Rough figures, taken from calculations and perturbed at random.

According to approximate HSE, the binding energy (positive if they attract) (Fermi level at the valence band's top) for the Mg-H pair (Mg_C–H_i) in diamond (C) equals about 2.04 eV.
With exchange and correlation described by approximate r²SCAN, the lowest energy found relative to the nearest pair (charge 0, 4.75 Å apart) for F on O's site next to La on Zr's site in HfZrO4 (Pc, an ordered alloy) is about 0.27 eV.
Checked the approximate r2SCAN+rVV10 work of separation for cubic Ni3Ge(100)/tetragonal Bi2O2Se(112) (remark: this method failed a lab check: work of separation) and got about 2.68 J/m².
In the case of Ge on Zr's site next to interstitial F in monoclinic ZrO2 (P21/c) (remark: Ge_Zr–F_i can rearrange into a lower defect), the metastable transition level below conduction band (-1/-2) from approximate HSE is 1.19 eV.
Turning to the S-vacancy pair (S_As–Vac_In) in CuAu-I ordered In0.5Ga0.5As (#115, atomically ordered alloy), the approximate r²SCAN lowest energy found relative to the nearest pair (charge -2, 4.91 Å apart) amounts to 0.34 eV.
Approximate r2SCAN+rVV10 puts the work of separation for the Ca-terminated CaSnO3(010) (orthorhombic perovskite structure)/Rh(001) interface (remark: this method failed a lab check: a work of adhesion's change between two substrates) at about 1.55 J/m².
In this work, the binding energy (positive if they attract) (Fermi level at mid-gap) for Zn on In's site next to interstitial F in bixbyite In2O3 (Ia-3) (remark: Zn_In–F_i can rearrange into a lower defect; F_i can rearrange into a lower defect) at the approximate HSE level is 0.13 eV.
Note that the approximate HSE transition level above valence band (-1/-2) for the Be-Sn pair (Be_C–Sn_C) in C (#227) is 5.4 eV.
Entry for the N-N pair (N_O–N_O) in quartz (SiO2) (#154) (remark: the host may rearrange around N_O–N_O(0); N_O–N_O(0) may not be converged): approximate HSE binding energy (positive if they attract) (between neutral defects) = 1.27 eV.
When a vacancy of Zn next to interstitial H in wurtzite ZnO (P63mc) is treated with approximate PBE0, the binding energy (positive if they attract) (v_Zn(-2) + H_i(+1) → v_Zn–H_i(-1)) is 2.8 eV.
The value we adopt for the approximate HSE metastable transition level below conduction band (+5/+4) of the Ga-N pair (Ga_Hf–N_O) in ordered Hf0.5Zr0.5O2 (#7, atomically ordered alloy) (remark: Ga_Hf–N_O(+4) has rearranged away from the named sites) is about 5.2 eV.
The approximate HSE06+SOC value of the segregation energy from the bulk for B for Si in plane 5 (site 3, with 4 Si as neighbours) at a contact of amorphous Ti0.50Si0.50 on Si, sample 6 is about -0.8 eV.
With exchange and correlation described by approximate HSE, the segregation energy (from the interior of Si) for thallium occupying Ge or Si lattice sites at the interface of germanium on (110)-oriented silicon (at a coverage of 1.59 × 10¹⁴ atoms cm⁻²) is about -0.32 eV.
Approximate r²SCAN | substitutional Tl on Ge or Si sites at the Si0.5Ge0.5/Si(111) interface (at a coverage of 1.95 × 10¹⁴ atoms cm⁻²) (remark: the alloy is an ordered stand-in) | energy relative to the main interface site (in place of Si, in the third atomic layer of Si) | about 0.2 eV
In this work, the segregation energy per defect for a Σ11(113) grain boundary in cobalt with silicon replacing the host atom at the small-volume site at the approximate r²SCAN level is 0.3 eV.
The entry for the As-B pair (As_N–B_Ga) in wurtzite GaN (#186) records the approximate HSE binding energy (positive if they attract) (Fermi level at the conduction band's bottom) as about 1.0 eV.
In the approximate HSE description of the Al-La pair (Al_Hf–La_Hf) in ordered Hf0.5Zr0.5O2 (#7, atomically ordered alloy), the metastable transition level below conduction band (-1/-2) is 4.4 eV.
